Estimated by a model fitted to DFT

Formula	Space group	System	Method	Binding energy (positive if they attract) (between neutral defects) [eV]
monoclinic HfO2	P21/c	substitutional C on the O site in the first coordination shell of I occupying one O site	ML-estimated HSE06	3.55